Estimates for ideal, clean interfaces

ML-estimated r²SCAN+rVV10 run on Ni(111) on Bi2O3(010) (bismite structure) (remark: this method failed a lab check: a work of adhesion's change between two substrates) finished: W_sep = 1.26 J/m^2
ML-estimated r²SCAN+rVV10 run on Pd₅B₂ (201) (C2/c) covered by ZrH₂ (101) (I4/mmm) finished: W_sep = 2.71 J/m^2
ML-estimated r²SCAN+rVV10 run on Sc(0001) on SiO2(001) (α-cristobalite structure) (remark: this method failed a lab check: a work of adhesion's change between two substrates) finished: W_sep = 3.24 J/m^2
ML-estimated r²SCAN+rVV10 run on Ge₂ON₂ (100) (Cmc2₁) covered by SrZnO₂ (001) (Pnma) finished: W_sep = 3.1 J/m^2
ML-estimated r²SCAN+rVV10 run on Sr₂NI (112̄0) (R3̄m) covered by TmMg (100) (Pm3̄m) (remark: this method failed a lab check: work of separation) finished: W_sep = 1.22 J/m^2
ML-estimated r²SCAN+rVV10 run on NiO (100) (Fm3̄m) covered by TaB₂ (101̄1) (P6/mmm) (remark: this method failed a lab check: work of separation) finished: W_sep = 1.43 J/m^2
ML-estimated r²SCAN+rVV10 run on Sr (001) in contact with molybdenum disilicide-structured MoSi₂ (110) (remark: this method has passed no lab check, and failed one on pairs that react) finished: W_sep = 1.5 J/m^2
ML-estimated r²SCAN+rVV10 run on Si (110) (Fd3̄m) covered by NdSe (100) (Fm3̄m) (remark: this method failed a lab check: work of separation) finished: W_sep = 1.71 J/m^2